Estimates from a network trained on simulations for materials that may not exist (not calculations)

We ran ML-r2SCAN+U on a neutral Y vacancy in YGaO3 (Pnma) (Y-rich) and found that its formation energy is 14.11 eV.
We ran ML-r2SCAN on a neutral C vacancy in Ta4CuC (P213) (C-rich) and found that its formation energy is 2.55 eV.
We ran ML-r2SCAN+U on the neutral point defect v_O in RbK7Ta8O24 (Pm-3m) (O-rich) and found that its formation energy is 5.46 eV.
We ran ML-r2SCAN on a neutral gallium vacancy in Nd$_3$Ga$_5$O$_{12}$ (P$\bar{1}$) (Ga-rich) and found that its formation energy is 8.49 eV.
We ran ML-r2SCAN on a neutral germanium vacancy in Ge$_5$Se$_4$S (R$\bar{3}$m) (Ge-rich) and found that its formation energy is -0.31 eV.
We ran ML-r2SCAN on a neutral gallium vacancy in Co$_3$Ga$_2$ (I4/mmm) (Ga-rich) and found that its formation energy is 1.41 eV.
When a neutral O vacancy in NaCuO (I4/mmm) (O-rich) is calculated with ML-r2SCAN, the formation energy is 4.33 eV.
When a neutral tellurium vacancy in In$_2$Te$_3$ (diindium tritelluride) (P6$_1$22) (Te-rich) is calculated with ML-r2SCAN, the formation energy is 1.44 eV.
When a neutral dysprosium vacancy in Dy$_2$Ru$_2$GaP$_3$ (P2$_1$/m) (Dy-rich) is calculated with ML-r2SCAN, the formation energy is 4.42 eV.
When a neutral oxygen vacancy in KGeTaO$_5$ (C2/c) (O-rich) is calculated with ML-r2SCAN, the formation energy is 3.89 eV.
We ran ML-r2SCAN on a neutral platinum vacancy in PtMn (P$\bar{3}$m1) (Pt-rich) and found that its formation energy is 1.79 eV.
When a neutral Ca vacancy in CaCoZnP (P-4m2) (Ca-rich) is calculated with ML-r2SCAN+rVV10, the formation energy is 2.48 eV.
We ran ML-r2SCAN on a neutral germanium vacancy in SiMoGe (Pnma) (Ge-rich) and found that its formation energy is 1.88 eV.
When a neutral manganese vacancy in MnGa$_2$F$_6$ (Imma) (Mn-rich) is calculated with ML-r2SCAN+U, the formation energy is 4.54 eV.
When a neutral carbon vacancy in LaY$_8$Th$_7$C$_{14}$N$_2$ (R$\bar{3}$m) (C-rich) is calculated with ML-r2SCAN, the formation energy is 0.00 eV.
When a neutral sulfur vacancy in Ta$_4$SiS$_8$ (P6$_3$/mmc) (S-rich) is calculated with ML-r2SCAN, the formation energy is 3.24 eV.